Machine-learning estimates, not calculations

estimated hybrid DFT (HSE06) predicts that an oxygen atom occupying a sulfur lattice site paired with interstitial oxygen in tungstenite (tungsten disulfide) in P6$_{3}$/mmc has a binding energy (positive if they attract) (O_S(0) + O_i(0) → O_S–O_i(0)) of 0.57 eV.
surrogate hybrid DFT (HSE06) gives a potassium atom occupying an aluminum lattice site paired with a silicon atom occupying an aluminum lattice site in AlN (aluminum nitride) a binding energy (positive if they attract) (K_Al(-2) + Si_Al(+1) → K_Al–Si_Al(-1)) of 1.31 eV.
estimated hybrid DFT (HSE06) predicts that C on Si's site next to K on Si's site in α-quartz SiO2 in P3221 has a binding energy (positive if they attract) (between neutral defects) of 2.16 eV.
ML-hybrid DFT (HSE06) predicts that interstitial Cr next to interstitial F in diamond cubic Si in Fd-3m has a binding energy (positive if they attract) (Cr_i(+1) + F_i(+1) → Cr_i–F_i(+2)) of -0.07 eV.
surrogate hybrid DFT (HSE06) gives Nb on Be's site next to Zn on Be's site in wurtzite BeO in P63mc a binding energy (positive if they attract) (Nb_Be(+2) + Zn_Be(0) → Nb_Be–Zn_Be(+2)) of 0.11 eV.
ML-hybrid DFT (HSE06) predicts that a substitutional silicon atom paired with a substitutional tellurium atom in cubic C (carbon) in Fd$\bar{3}$m has a binding energy (positive if they attract) (Si_C(0) + Te_C(+1) → Si_C–Te_C(+1)) of -1.08 eV.
surrogate hybrid DFT (HSE06) predicts that a germanium atom occupying a gallium lattice site paired with interstitial carbon in GaN (gallium nitride) has a binding energy (positive if they attract) (Ge_Ga(+1) + C_i(-1) → Ge_Ga–C_i(0)) of 0.79 eV.
ML-estimated hybrid DFT (HSE06) gives C on Ti's site next to interstitial K in anatase TiO2 in I41/amd a binding energy (positive if they attract) (C_Ti(+1) + K_i(+1) → C_Ti–K_i(+2)) of 0.55 eV.
ML-estimated hybrid DFT (HSE06) predicts that a germanium atom occupying a zinc lattice site paired with a nitrogen atom occupying a tellurium lattice site in ZnTe (zinc telluride) has a binding energy (positive if they attract) (Ge_Zn(0) + N_Te(-1) → Ge_Zn–N_Te(-1)) of 0.39 eV.
ML-estimated hybrid DFT (HSE06) predicts that C on As's site next to interstitial Ni in zinc-blende GaAs in F-43m has a binding energy (positive if they attract) (C_As(-1) + Ni_i(+1) → C_As–Ni_i(0)) of 0.52 eV.
ML-hybrid DFT (HSE06) gives a tin atom occupying a boron lattice site paired with a tungsten atom occupying a boron lattice site in zinc-blende boron nitride a binding energy (positive if they attract) (Sn_B(-1) + W_B(-1) → Sn_B–W_B(-2)) of 1.32 eV.
estimated hybrid DFT (HSE06) gives a selenium atom occupying an oxygen lattice site paired with interstitial nickel in baddeleyite (zirconia) a binding energy (positive if they attract) (Se_O(0) + Ni_i(+2) → Se_O–Ni_i(+2)) of 0.56 eV.
estimated hybrid DFT (HSE06) predicts that a tellurium atom occupying a phosphorus lattice site paired with interstitial manganese in GaP (gallium phosphide) has a binding energy (positive if they attract) (Fermi level at the conduction band's bottom) of 0.51 eV.
ML-predicted hybrid DFT (HSE06) predicts that As on N's site next to F on O's site in Si2N2O in Cmc21 has a binding energy (positive if they attract) (Fermi level at mid-gap) of 0.39 eV.
estimated hybrid DFT (HSE06) gives B on Si's site next to H on C's site in 4H-SiC in P63mc a binding energy (positive if they attract) (B_Si(-1) + H_C(+1) → B_Si–H_C(0)) of 1.39 eV.
estimated hybrid DFT (HSE06) gives La on Al's site next to Nb on Al's site in alpha-Al2O3 in R-3c a binding energy (positive if they attract) (La_Al(+1) + Nb_Al(+2) → La_Al–Nb_Al(+3)) of -0.23 eV.